Neural-network predictions for possibly hypothetical materials:

## cubic Pb1 W3 in No. 223
ML-r2SCAN results
direction-averaged coefficient of linear thermal expansion (CLTE) at room temperature: 7.0 ×10⁻⁶ K⁻¹

## monoclinic Ga3 Na5 Si3 V5 in No. 11
ML-r2SCAN results
direction-averaged coefficient of linear thermal expansion (CLTE) at room temperature: 21.1 ×10⁻⁶ K⁻¹

## trigonal C5 In4 Mo6 Pr2 in No. 147
ML-r2SCAN, quasi-harmonic to first order results
direction-averaged linear expansion coefficient αL(300 K) computed with the r2SCAN functional: 8.1 ×10⁻⁶ K⁻¹

## monoclinic N1 O1 Sn1 Tl1 in No. 12
ML-r2SCAN+rVV10, quasi-harmonic to first order results
direction-averaged linear expansion coefficient αL(300 K) computed with the r2SCAN functional: 14.0 ×10⁻⁶ K⁻¹

## rhombohedral B1 S3 Si1 in No. 148
ML-r2SCAN+rVV10, quasi-harmonic to first order results
direction-averaged linear expansion coefficient αL(300 K) computed with the r2SCAN functional: 9.9 ×10⁻⁶ K⁻¹

## Ti3AlN in Pm-3m
ML-r2SCAN results
direction-averaged coefficient of linear thermal expansion (CLTE) at room temperature: 5.9 ×10⁻⁶ K⁻¹

## orthorhombic B1 In1 Nb1 in No. 63
ML-r2SCAN, quasi-harmonic to first order results
direction-averaged linear expansion coefficient αL(300 K) computed with the r2SCAN functional: 9.7 ×10⁻⁶ K⁻¹

## hexagonal Ba1 Sn4 W6 in No. 187
ML-r2SCAN, quasi-harmonic to first order results
direction-averaged linear expansion coefficient αL(300 K) computed with the r2SCAN functional: 7.9 ×10⁻⁶ K⁻¹